In place of calculations or measurements, all entries below give a machine-learned model's estimate of what the named method would yield. Some random noise has been added.

Going by ML-predicted HSE, the complex binding energy for neutral pair from neutral constituents (positive means attraction) for Br on O's site next to S on O's site in rutile TiO2 (P42/mnm) should be 0.4 eV.
In the case of gallium on the Ge sublattice at the interface of Zr$_{2}$Si on Ge (111) (remark: an idealized interface), the segregation energy (best interface site versus semiconductor bulk, negative values favour pile-up) from ML-predicted r²SCAN is -0.70 eV.
The work of separation (relaxed separated slabs minus the joined interface, per unit area, with the impurity on its preferred side) for NaF (001) coated with V (110), with nitrogen impurities at 1.1e15 cm⁻² at the boundary (remark: not checked against measurements), according to ML-predicted r²SCAN, is 0.5 J m-2.
Q: What is the ML-predicted HSE binding energy for neutral pair from neutral constituents (positive means attraction) for a fluorine atom occupying an oxygen lattice site adjacent to an arsenic atom occupying an oxygen lattice site in IGZO (InGaZnO$_4$) (#10, ordered alloy)? A: about 1.6 eV.
The ML-predicted HSE complex binding energy (neutral defects, energy cost of separating the pair) for Be on Ge's site next to Pt on Si's site in zinc-blende SiGe (F-43m, an ordered alloy) is 0.9 eV.
The short answer is that the ML-predicted r2SCAN+rVV10 work of separation (relaxed, with the impurity staying on whichever surface gives the lower energy) for the Ru (0001)/tungsten carbide-type TaN (10$\bar{1}$0) interface after the addition of oxygen at 7.1 atoms per nm² (remark: this method has passed no lab check, and failed one on pairs that react) is 1.4 J m-2.
